Calculated results with some random noise added

compound  space group  case  theory  remark  result
monoclinic HfO2  P21/c  nearest-neighbor pair of silicon on the hafnium site and magnesium replacing a hafnium atom  approximate HSE06  the host may rearrange around Mg_Hf–Si_Hf(+1); a lower state of Mg_Hf–Si_Hf(+1) may be missing; the host may rearrange around Mg_Hf(+2)  binding energy at E_F = the host's own trapped hole's level 0.47 eV
CuAu-I ordered InGaAs2  P-4m2  S on As's site next to a vacancy of In, an ordered alloy  approximate HSE06  -  location of ε(-1/-2) above the valence band edge 0.38 eV
bixbyite Y2O3  -  Ca-on-Y substitution as a nearest neighbour of substitutional F on the O site  approximate HSE06  -  charge-neutral pair binding energy 4.91 eV
wurtzite ZnO  P63mc  N_O substitutional defect paired with N occupying one O site at nearest-neighbour distance  approximate HSE06  -  binding energy at E_F = the conduction band's bottom -0.06 eV
HfZrO4  Pc  La on Hf's site next to Si on Hf's site, an ordered alloy  approximate HSE06  the host may rearrange around La_Hf–Si_Hf(+2); the host may rearrange around La_Hf(+1)  binding energy (positive if they attract) (La_Hf(+1) + Si_Hf(+1) → La_Hf–Si_Hf(+2)) 0.05 eV
BeO  -  substitutional Mg on the Be sublattice diffusing with a Be vacancy in charge state -2, wurtzite  approximate r2SCAN  -  activation energy for migration (within the (0 0 1) plane) 1.52 eV
hexagonal GaN  -  complex of substitutional B on the Ga site and B on the Ga sublattice at nearest-neighbour separation  approximate HSE06  -  binding energy (positive if they attract) (Fermi level at the valence band's top) 0.81 eV
C  Fd-3m  Be on C's site  approximate HSE06  -  thermodynamic charge transition level (+1/0) from the valence band -0.18 eV
alpha-quartz SiO2  P3221  substitutional nitrogen on the oxygen sublattice next to a vacancy on the oxygen site  approximate HSE06  N_O–v_O(+1) has rearranged away from the named sites; N_O–v_O(0) has rearranged away from the named sites  transition level for +1/0 relative to the VBM 3.56 eV
monoclinic ZrO2  -  nearest-neighbour configuration of N on the O sublattice and N substituting for O  approximate HSE06  -  energy lowering upon pairing, N_O(-1) + N_O(+2) → N_O–N_O(+1) 2.32 eV
InGaZnO4  P2/m  nearest-neighbour configuration of Li substituting for Zn and a single F interstitial, an ordered alloy  approximate HSE06  Li_Zn–F_i can rearrange into a lower defect; F_i(+1) can rearrange into a lower defect; F_i can rearrange into a lower defect  binding energy of the complex formed via Li_Zn(0) + F_i(+1) → Li_Zn–F_i(+1) 0.2 eV
diamond-cubic germanium  Fd$\bar{3}$m, cubic  interstitial vanadium diffusion, q=+2, unpaired electrons: 3  approximate r²SCAN  -  migration barrier (in all three dimensions) 0.97 eV